crystal  symmetry  functional  E_form (SOC) [eV atom⁻¹]
InMg8Pt6  R-3  ML-DFT-r2SCAN  -0.73